{"formula": "P6/mmm TaB2(10-11) on R-3m RbTbSe2(10-11)", "xc": "ML-r²SCAN+rVV10", "remark": "this method failed a lab check", "work of separation [J/m²]": 0.60}
{"formula": "P-42_1c Pd4Se(001)/I4/mmm Rb2HgO2(001)", "xc": "ML-r²SCAN+rVV10", "remark": "this method failed a lab check", "work of separation [J/m²]": 0.83}
{"formula": "I-4 zinc gallium telluride (100)/Fddd RuAl2(111), fit 2", "xc": "ML-r²SCAN+rVV10", "remark": "this method failed a lab check", "work of separation [J/m²]": 1.20}
{"formula": "P6_3/mmc ZrNi3(10-10)/P6_3/mmc lithium peroxide (10-12)", "xc": "ML-r²SCAN+rVV10", "remark": "this method failed a lab check", "work of separation [J/m²]": 5.95}
{"formula": "R-3m PtCoO2(11-20) on P21/c MoO2(100)", "xc": "ML-r²SCAN+rVV10", "remark": "this method failed a lab check", "work of separation [J/m²]": 2.07}
{"formula": "Fd-3m LaPt2(110)/P6_3mc magnesium telluride (10-10)", "xc": "ML-r²SCAN+rVV10", "remark": "this method failed a lab check", "work of separation [J/m²]": 1.41}
{"formula": "Fm-3m aluminum(100)/I-4 CZTS(100)", "xc": "ML-r²SCAN+rVV10", "remark": "this method failed a lab check", "work of separation [J/m²]": 1.44}
{"formula": "Pnma strontium indate (100)/Fd-3m silicon(100)", "xc": "ML-r²SCAN+rVV10", "remark": "this method failed a lab check", "work of separation [J/m²]": 2.56}
{"formula": "Fd-3m YPt2(110)/I-42d CuPN2(101)", "xc": "ML-r²SCAN+rVV10", "remark": "this method failed a lab check", "work of separation [J/m²]": 3.24}
{"formula": "P-6m2 MoP(10-10) on I-42d AgInTe2(001)", "xc": "ML-r²SCAN+rVV10", "remark": "this method failed a lab check", "work of separation [J/m²]": 0.88}
{"formula": "Pm-3m potassium magnesium fluoride (100)/R-3c alumina(0001)", "xc": "ML-r²SCAN+rVV10", "remark": "this method failed a lab check", "work of separation [J/m²]": 1.78}
{"formula": "Pm-3m HfIr3(100) on Pnma NiSi(111)", "xc": "ML-r²SCAN+rVV10", "remark": "this method failed a lab check", "work of separation [J/m²]": 5.10}